Estimates, from a fitted model

Columns: ML-estimated Debye characteristic temperature [K]; ML-estimated volume per atom [Å³]; ML-estimated heat of formation [eV atom⁻¹]; ML-estimated linear thermal expansion coefficient [ppm/°C]; ML-estimated total thermal conductivity [W/(m K)]
Al12Pd17, 333 14.31 -0.87 13.4 36
As$_{2}$Fe$_{4}$Lu, 290 14.37 -0.45 13.4 5.2
Hf0.58Ga0.36Se1.9S0.1, 198 24.6 -1.15 11.1 1.9
Ge2Co, 397 14.39 -0.14 14.5 33
Ta$_{4}$Cu$_{0.02}$SiSb$_{2}$Pd$_{0.18}$, 281 18.69 -0.38 8.4 8
BaNi$_{2}$Sb$_{2}$, 207 22.6 -0.61 16.5 15
Mn$_{3}$RhSr, 271 18.92 -0.17 16.0 4.2
LaOSSeY, 280 22.1 -3.02 10.5 2.6
Mn$_{3}$V, 454 12.49 -0.17 15.1 14
NbNiC, 472 11.11 -0.43 8.2 17
Gd$_{1.5}$Dy$_{0.5}$O$_{3}$, 372 15.50 -3.80 8.7 4.2
VGaPd2, 241 14.37 -0.43 16.6 10
C$_{0.95}$O$_{0.05}$ (No. 136), 970 8.42 -0.03 7.1 110
Ni$_{0.22}$Co$_{0.78}$, 455 11.06 -0.03 12.0 120
La3P16Pd4Ru4, 377 17.15 -0.79 10.1 4.5
CeGa$_{2}$Pd$_{5}$, 256 16.34 -0.78 14.0 16
ErGe2Ir2, 256 17.18 -0.79 9.8 15
NdRu2As2 (I4/mmm), 295 17.78 -0.81 16.8 11
B$_{2}$Co$_{2}$Si, 663 9.04 -0.35 9.5 22
Ce$_{3}$CoV$_{3}$, 192 21.0 -0.08 11.2 1.7
Pd$_{2}$SbZn, 192 16.17 -0.51 17.7 23
F$_{2}$La, 312 16.81 -3.91 15.6 14
Ag$_{2}$Al$_{9}$Sr, 361 19.06 -0.16 16.6 31
In$_{4}$PtY, 218 22.5 -0.59 15.7 29